Machine-learning estimates, not calculations

ML-estimated r2SCAN+rVV10 run on Pm-3m VRh3(110) on Pm-3m TbMg(110) finished: work of separation per unit area = 4.22 J/m²
ML-estimated r2SCAN+rVV10 run on cubic CaO (100) on rhombohedral Ba2PCl (10-14) finished: work of separation per unit area = 0.57 J/m²
ML-estimated r2SCAN+rVV10 run on tetragonal TiGa3 (001) on tetragonal Co2B (211) finished: work of separation per unit area = 3.85 J/m²
ML-estimated r2SCAN+rVV10 run on cubic Ti2C (100) on orthorhombic PbZrO3 (001) (remark: this method failed a lab check: work of separation) finished: work of separation per unit area = 2.87 J/m²
ML-estimated r2SCAN+rVV10 run on bcc Ta (100) on fcc Cu (111) finished: work of separation per unit area = 3.62 J/m²
ML-estimated r2SCAN+rVV10 run on Fd-3m YNi2(110) on Fd-3m ZnAl2S4(110) (remark: this method failed a lab check: work of separation) finished: work of separation per unit area = 2.37 J/m²
ML-estimated r2SCAN+rVV10 run on tetragonal CdSnAs2 (110) on trigonal Te (10-10) finished: work of separation per unit area = 0.54 J/m²
ML-estimated r2SCAN+rVV10 run on tetragonal Pt3Ge (211) on hexagonal NbN (10-10) finished: work of separation per unit area = 2 J/m²
ML-estimated r2SCAN+rVV10 run on marcasite-type CuSe2 (010) on tetragonal ZrO2 (100) (remark: this method failed a lab check: work of separation) finished: work of separation per unit area = 0.64 J/m²
ML-estimated r2SCAN+rVV10 run on rhombohedral B6P (0001) on rhombohedral LaAlO3 (0001) finished: work of separation per unit area = 2.26 J/m²
ML-estimated r2SCAN+rVV10 run on interface between Rh (111) and Ta-terminated Ta2N (10−11) (remark: this method has passed no lab check, and failed one on pairs that react) finished: interface separation energy = 5.66 J/m²
ML-estimated r2SCAN+rVV10 run on cubic RbHgF3 (110) on cubic GaN (110) finished: work of separation per unit area = 2.23 J/m²
ML-estimated r2SCAN+rVV10 run on cubic V3Si (100) on CsCl-type HoHg (100) finished: work of separation per unit area = 3.14 J/m²
ML-estimated r2SCAN+rVV10 run on P6/mmm YB2(11-20) on C2/m As2Te3(001) (remark: this method failed a lab check: work of separation) finished: work of separation per unit area = 2.06 J/m²
ML-estimated r2SCAN+rVV10 run on WC-type ZrTe (10-11) on tetragonal Sr4As2O (001) (remark: this method failed a lab check: work of separation) finished: work of separation per unit area = 1.3 J/m²
ML-estimated r2SCAN+rVV10 run on tetragonal Hf5Te4 (110) on orthorhombic V6Si5 (110) finished: work of separation per unit area = 1.72 J/m²
ML-estimated r2SCAN+rVV10 run on delafossite PtCoO2 (0001) on orthorhombic SrCO3 (100) (remark: this method failed a lab check: work of separation) finished: work of separation per unit area = 1.66 J/m²
ML-estimated r2SCAN+rVV10 run on tetragonal AgTaF6 (001) on rhombohedral Fe2O3 (10-11) finished: work of separation per unit area = 1 J/m²
ML-estimated r2SCAN+rVV10 run on cubic TiN (100) on cubic PrB6 (111) finished: work of separation per unit area = 1.16 J/m²
ML-estimated r2SCAN+rVV10 run on cubic NbRuSb (110) on cubic BaZrO3 (110) finished: work of separation per unit area = 2.14 J/m²
ML-estimated r2SCAN+rVV10 run on fcc Co (111) on cubic Ge (100) (remark: this method failed a lab check: work of separation) finished: work of separation per unit area = 2.43 J/m²
ML-estimated r2SCAN+rVV10 run on cubic HfW2 (111) on antifluorite Na2Te (111) (remark: this method failed a lab check: work of separation) finished: work of separation per unit area = 1.34 J/m²
ML-estimated r2SCAN+rVV10 run on hexagonal SrPd5 (10-10) on orthorhombic Ru4Si3 (010) finished: work of separation per unit area = 3.75 J/m²
ML-estimated r2SCAN+rVV10 run on hexagonal Zr (10-10) on fergusonite GdNbO4 (010) (remark: this method failed a lab check: work of separation) finished: work of separation per unit area = 2.13 J/m²